Predictions of a model fitted to DFT

| formula | symmetry | method | refraction index |
|---|---|---|---|
| SrZn(SeO3)2 | #14 | ML-r2SCAN meta-GGA | 1.74 |
| Mn2Ga5Cu3P4N6 | #1 | ML-r²SCANh, of the electrons alone, at long wavelengths | 3.53 |
| BiMgB3O7 | #39 | ML-r²SCAN+U and HSE06 | 1.89 |
| CaSbF7 | #4 | ML-HSE06 hybrid DFT | 1.430 |
| KPrTe2 | #166 | ML-HSE06 hybrid DFT | 2.43 |
| B2P3RuS9 | #152 | ML-HSE06 hybrid DFT | 2.43 |
| C12H16AgYBr4N4O2 | #81 | ML-HSE06 hybrid DFT | 1.69 |
| ScPO3 | #148 | ML-r²SCAN+U and HSE06 | 1.84 |
| BePdW2O8 | P42/m | ML-r²SCAN and PBEsol+U | 2.12 |
| Ca2PdN2 | #88 | ML-HSE06 hybrid DFT | 2.80 |
| sodium ozonide (NaO3) | #148 | ML-HSE06 hybrid DFT | 1.494 |
| Zn2SiS4 | #11 | ML-HSE06 hybrid DFT | 2.19 |
| BaS4O8(PO4)2 | I-42m | ML-r²SCAN+U | 1.515 |
| Rb3TeS2 | #2 | ML-r²SCAN and r²SCAN+rVV10 | 1.89 |
| MnVO4 | Cm | ML-HSE06 hybrid DFT | 2.47 |
| PbSn(BO3)2 | R-3 | ML-r²SCAN, of the electrons alone, at long wavelengths | 1.93 |
| Rb2HgCl4 | I4/mmm | ML-r²SCAN and r²SCAN+rVV10 | 1.73 |
| ordered MgGe0.5Sn0.5P2 | #4 | ML-r2SCAN meta-GGA | 2.86 |
| BaMg2Si2O7 | #15 | ML-HSE06 hybrid DFT | 1.631 |
| lanthanum stannate (La2Sn2O7) | #11 | ML-r2SCAN meta-GGA | 2.01 |
| BaScLuO4 | P21/c | ML-r2SCAN meta-GGA | 2.04 |
| LaSrPO | #129 | ML-r²SCAN and PBEsol+U | 2.78 |
| Gd3Zr3RuCO15 | #1 | ML-r²SCAN, of the electrons alone, at long wavelengths | 2.29 |
| GeSiTe3 | R-3 | ML-r²SCAN+rVV10 and PBEsol+U | 3.92 |
| Mn2CdSr2Te5 | #55 | ML-r²SCAN and r²SCAN+rVV10 | 2.74 |
| Ba9Sc4Fe8O27 | #9 | ML-r²SCAN, of the electrons alone, at long wavelengths | 2.15 |
| ordered Ba0.5Ca0.5TiO3 | #107 | ML-HSE06 hybrid DFT | 2.22 |
| Ni15Cd4BeO20 | #1 | ML-r²SCANh, of the electrons alone, at long wavelengths | 2.22 |
| ordered Cs1.5Rb1.5SbTe2Se2 | #40 | ML-r²SCAN and r²SCAN+rVV10 | 2.21 |
| BaKRuO3 | #12 | ML-HSE06 hybrid DFT | 2.09 |
| FeTiSnO6 | #2 | ML-HSE06 hybrid DFT | 2.47 |
| Na2GeSe3 | #14 | ML-HSE06 hybrid DFT | 2.16 |